Estimates for ideal, clean interfaces

Crystal & Theory & Remark & Work of separation [J/m²] \\
\hline
LaPb$_{3}$(100) [Pm$\bar{3}$m] on a ScNbO$_{4}$(010) [P2/c] substrate & surrogate r2SCAN+rVV10 & this method failed a lab check: work of separation & 1.2 \\
Ag(111) bonded to Si-terminated CoSi(111) (FeSi structure) & surrogate r2SCAN+rVV10 & this method has passed no lab check, and failed one on pairs that react & 2.4 \\
Ru(0001) [P6$_{3}$/mmc] on a Lu(10$\bar{1}$1) [P6$_{3}$/mmc] substrate & surrogate r2SCAN+rVV10 & - & 4.2 \\
Pt$_{6}$Si$_{5}$(001) [P2$_{1}$/m] on a RuAl$_{2}$(001) [Fddd] substrate & surrogate r2SCAN+rVV10 & this method failed a lab check: work of separation & 3.4 \\
Be(0001) [P6$_{3}$/mmc] on a Pd(100) [Fm$\bar{3}$m] substrate & surrogate r2SCAN+rVV10 & - & 4.7 \\
PdHg(101) [P4/mmm] on a Fe$_{2}$O$_{3}$(0001) [R$\bar{3}$c] substrate & surrogate r2SCAN+rVV10 & this method failed a lab check: work of separation & 1.4 \\
ScGe$_{2}$(021) [Cmcm] on an InP(110) [F$\bar{4}$3m] substrate & surrogate r2SCAN+rVV10 & this method failed a lab check: work of separation & 1.2 \\
HoRh(100) [Pm$\bar{3}$m] on a LiTaO$_{3}$(11$\bar{2}$0) [R3c] substrate & surrogate r2SCAN+rVV10 & this method failed a lab check: work of separation & 2.1 \\
RhSi(110) [P2$_{1}$3] on an InSb(110) [F$\bar{4}$3m] substrate & surrogate r2SCAN+rVV10 & this method failed a lab check: work of separation & 1.3 \\
Al(111) bonded to MgF$_{2}$(101) (rutile structure) & surrogate r2SCAN+rVV10 & this method failed a lab check: a work of adhesion's change between two substrates & 0.3 \\
HfTe$_{2}$(0001) [P$\bar{3}$m1] on a ZnWO$_{4}$(110) [P2/c] substrate & surrogate r2SCAN+rVV10 & this method failed a lab check: work of separation & 0.4 \\
Mg(10$\bar{1}$1) [P6$_{3}$/mmc] on a Ba$_{3}$SiO$_{5}$(112) [I4/mcm] substrate & surrogate r2SCAN+rVV10 & this method failed a lab check: work of separation & 0.4 \\
RbDyO$_{2}$(0001) [R$\bar{3}$m] on a BN(110) [F$\bar{4}$3m] substrate & surrogate r2SCAN+rVV10 & - & 0.4 \\
I4/mmm Sr2TiO4(001) on Pm-3m SrZrO3(110) & surrogate r2SCAN+rVV10 & - & 1 \\
P4/mmm MnPt(110) on P63/mmc ScTe(10-13) & surrogate r2SCAN+rVV10 & - & 2.5 \\
Ni$_{2}$Si(100) [Pnma] on a La$_{2}$GeI$_{2}$(0001) [R$\bar{3}$m] substrate & surrogate r2SCAN+rVV10 & this method failed a lab check: work of separation & 0.7 \\